ML-DFT (r2SCAN) gives amorphous Ta54As46 oxynitride with 15% N (remark: a learned potential made the glass) a formation energy of -2.2 eV per atom.

ML-r²SCAN+D3 gives amorphous As26Ge15S59 (remark: a learned potential made the glass) a formation energy of -0.2 eV per atom.